Crystal, Space group, Case, Functional, Remark, Result
amorphous 68.8SiO2–14Nb2O5–13.4Al2O3–3.8ZrO2 (mol%), -, -, ML-r2SCAN+rVV10, a learned potential made the glass, density 2.89 g/cm³
ordered Na0.5Rb0.5CaCl3, R3, -, ML-r2SCAN+rVV10, -, mean electron effective mass 0.45 electron masses
ordered Ba1.5Sr0.5InTaO6, Pn-3m, "(110) surface, from the bulk band edges", ML-DFT-HSE06, -, ionization potential 6.81 eV
KMg2(HPO4)(PO4), P-1, -, ML-DFT-r2SCAN, -, static dielectric constant 6.38